Rough figures, taken from calculations and perturbed at random.

[approximate HSE06 with spin–orbit coupling] The electron barrier from the first layer into the second for InAs/In0.125Al0.875As0.25Sb0.75 on GaSb(001) is about 1.3 eV.
The electron barrier from the first layer into the second for the junction between β-Ga2O3 and β-Al0.5In0.5GaO3, coherently strained to (001)-oriented β-Ga2O3, according to approximate dielectric-dependent hybrid with spin–orbit coupling, is about -0.14 eV.
For La0.5Bi0.5GaO3/PbTiO3 on La0.5Bi0.5GaO3(001) (remark: this method failed a lab check: barrier for electrons), the electron barrier from the first layer into the second at the approximate dielectric-dependent hybrid with spin–orbit coupling level of theory is -0.88 eV.
For the junction between In0.6875Al0.3125As and In0.8125Ga0.1875As0.8125P0.1875, coherently strained to (001)-oriented In0.6875Ga0.3125As, the electron barrier from the first layer into the second at the approximate HSE06 with spin–orbit coupling level of theory is -0.01 eV.
